Neural-network predictions for materials that may not exist (not simulated directly)

## monoclinic Ca2 O8 Pb3 (310) surface (C2/m)
ML-DFT (r2SCAN) results
ionization energy: 6.54 eV

## orthorhombic Al1 Ga1 Se4 Sr1 (011) surface (I2_12_12_1)
ML-DFT (r2SCAN) results
ionization energy: 6.04 eV

## trigonal Ni3 O9 Pd1 Pt2 (10-10) surface (P3c1)
ML-r²SCAN+U results
ionization energy: 6.02 eV

## RbBiO2 (C2/c), (010) surface
ML-DFT (r2SCAN) results
ionization energy: 3.78 eV